Estimates, from a fitted model

Columns: ML-estimated band gap [electron-volts]; ML-estimated Young modulus [GPa]
RbS6Sb2Yb = 1.46 35.9
AgGaHg2Te4 = 0.33 42.6
ErO3Sc = 5.87 230
Te0.95S0.05Mo2Se3 = 1.41 79
Ca3LaO26P7Se2 = 5.91 78
Ga2GeS = 1.54 85
Ca3CoO6Ti (C2/c) = 2.14 177
O4PbRbTa = 3.51 78
AlB9P3 = 2.58 340
Bi2CaMnSe6 = 0.60 50
Ag2AsGeNaS5 = 2.34 39.1
K2O13Si3TiZr2 = 3.88 151
CuAl0.05Ga0.95Te2 = 1.32 65
Y4Hf2.7Sn0.3O12 = 5.35 226
Rb2MgGe3O8 = 5.27 77
Zn0.76Mg0.24O = 3.79 121
As2GaNa3 (Ibam) = 1.09 39.3
SbI2.7Cl0.3 = 2.17 16.8
ClEuFeO2 = 2.12 94
As2GaNaO7 (C2) = 4.83 112
K3Ti4GdFe4O15 = 1.79 134
Ba0.06SrTi2Pb0.94O6 = 3.31 188
Na0.98Cs0.02CaAlF6 = 11.80 80
BaPt0.01Pd0.99Cl4O12 (P1) = 2.68 23.4